Surrogate-model predictions for possibly hypothetical materials (not simulated directly):

Q: What does ML-r²SCAN with HSE06's shift give for As₁₂Se₇₁S₁₇ glass (at.%) (remark: a learned potential made the glass; this method failed a lab check)?
A: The predicted Tauc-plot optical bandgap is 1.60 eV.

Task: estimate the ML-r²SCAN with HSE06's shift result for Sb₃₀Te₂₇Se₄₃ glass (at.%) (remark: a learned potential made the glass; this method failed a lab check).
Answer: predicted Tauc-plot optical bandgap 0.90 eV

Task: estimate the ML-r²SCAN with HSE06's shift result for (Al₂O₃)₀.₂₀₅(ZrO₂)₀.₃₇₃(MgO)₀.₂₆₅(HfO₂)₀.₁₅₇ glass (remark: a learned potential made the glass; this method failed a lab check).
Answer: predicted Tauc-plot optical bandgap 5.48 eV

Q: What does ML-r²SCAN with HSE06's shift give for Ta₂₈Si₄₀As₃₂ glass (at.%) (remark: a learned potential made the glass; this method failed a lab check)?
A: The predicted Tauc-plot optical bandgap is 2.06 eV.

Q: What does ML-r²SCAN with HSE06's shift give for Ge₂₀As₁₄Se₆₆ glass (at.%) (remark: a learned potential made the glass; this method failed a lab check)?
A: The predicted Tauc-plot optical bandgap is 1.73 eV.

Task: estimate the ML-r²SCAN with HSE06's shift result for Ge₁₇Sb₂₆Te₅₇ glass (at.%) (remark: a learned potential made the glass; this method failed a lab check).
Answer: predicted Tauc-plot optical bandgap 0.58 eV

Task: estimate the ML-r²SCAN with HSE06's shift result for (ZrO₂)₀.₅(SiO₂)₀.₄₅₈(Al₂O₃)₀.₀₄₂ glass (remark: a learned potential made the glass; this method failed a lab check).
Answer: predicted Tauc-plot optical bandgap 5.54 eV

Q: What does ML-r²SCAN with HSE06's shift give for amorphous Si71Hf19La10 oxynitride with 18% N (remark: a learned potential made the glass; this method failed a lab check)?
A: The predicted Tauc-plot optical bandgap is 5.11 eV.